According to ML-r2SCAN with HSE06 band edges, PtTe2 on AlN(10-10) (remark: this method failed a lab check) has an electron injection barrier of 2.83 eV.